Approximate values: calculated results with some random noise added.

Within the approximate HSE06 approximation, the energy relative to the main interface site (in place of Si, in the interior of Si) for the Si0.5Ge0.5/Si(111) heterojunction with S on an interfacial Ge or Si site (1.95 x 10^14 cm^-2) (remark: the alloy is an ordered stand-in) takes the value 0.1 eV.
Approximate r2SCAN puts the partition energy (inside In0.5Al0.5P less inside In0.5Ga0.5P) for Sb substituting for P at the In0.5Al0.5P/In0.5Ga0.5P(001) heterointerface (1.55 x 10^14 cm^-2) at 0.24 eV.
System: the P_Si–V_N complex in β-Si3N4 (remark: P_Si–v_N can rearrange into a lower defect); functional: approximate PBE0; transition level above valence band (+2/0): 2.55 eV.
When cubic AgSbF6(110)/tetragonal Ga2AsP(112) [zincblende (110)] is treated with approximate r2SCAN+rVV10, the work of separation is 0.70 J/m².
We consider N on O's site next to Ti on In's site in bixbyite In2O3 (Ia-3), for which the approximate HSE06 binding energy (positive if they attract) (between neutral defects) is about 1.1 eV.
Turning to P-3m1 HfS2(0001) on Fm-3m PbSe(100), the approximate r2SCAN+rVV10 with HSE06 band edges valence offset (film less substrate) amounts to -1.57 eV.
If approximate r2SCAN+rVV10 with HSE06 band edges is used for orthorhombic GeS(001)/eulytite-type Bi4Ge3O12(100), the resulting conduction offset (film less substrate) is -0.44 eV.
For diffusion of interstitial Ca in ZnTe (+2 charge state), the migration barrier (in all three dimensions) at the approximate r2SCAN level of theory is about 1.63 eV.
Next is the Ca_Y–Si_Y complex in cubic Y2O3 (#206), where approximate r2SCAN puts the metastable transition level above valence band (-1/-2) at about 4.11 eV.
The approximate r2SCAN top of the highest hop in which the guest moves for vacancy-assisted diffusion of substitutional B on Ga sites in GaN (-3 charge state) is about 1.8 eV.
